Estimates from a network trained on simulations for possibly hypothetical materials (not simulated directly).

We ran ML-r2SCAN on rhombohedral ordered Cs0.25Rb0.5K0.25Au in R-3m and found that its estimated band gap is 1.0 eV.
We ran ML-r²SCAN+rVV10 on the (112) surface of BaIn3AsSe9 in P1 (from the bulk band edges) and found that its IP is 5.7 eV.
We ran ML-r2SCAN on Tb2Lu2S3O3 in Pnma (remark: without LO-TO splitting) and found that its maximum zone-center phonon frequency (no LO-TO splitting) is 610 cm-1.
We ran ML-r²SCAN+rVV10 with HSE06 band edges on Ag3Sn (001) on top of SiB3 (110) (remark: this method failed a lab check) and found that its φBn is 1.0 eV.
We ran ML-HSE06 on monoclinic Ca2As2O2Se3(100) in C2/m (from the bulk band edges) and found that its IP is 4.9 eV.
When CsNiHgSiSe4 in I-4 is calculated with ML-r2SCAN (remark: without LO-TO splitting), the maximum zone-center phonon frequency (no LO-TO splitting) is 440 cm-1.
When tetragonal MoRh7 intermetallic in I4/mmm is calculated with ML-r2SCAN, the modulus of rigidity is 162 GPa.
We ran ML-r2SCAN on orthorhombic Cu7Sb7P7SeS15(100) in Cmc21 and found that its γ_surf is 0.2 J m⁻².